Surrogate-model predictions

{"compound": "monoclinic HfO2", "system": "B on Hf's site next to Na on Hf's site", "method": "ML-predicted HSE06", "remark": "shallow levels aren't counted", "+1/0 level relative to the VBM [eV]": 0.62}
{"compound": "ZrO2", "system": "interstitial Sr atom [+2], monoclinic", "method": "ML-predicted HSE06", "hopping barrier for long-range diffusion [eV]": 2.22}
{"compound": "rutile GeO2", "system": "single Ni interstitial as a nearest neighbour of P at a site normally held by Ge", "method": "estimated HSE06", "binding energy of the pair in charge state -1 [eV]": 1.08}
{"compound": "silicon", "system": "single Ag atom replacing Si next to substitutional Sn on the Si site", "method": "estimated HSE06", "remark": "shallow levels aren't counted", "transition level above valence band (+1/0) [eV]": 0.2}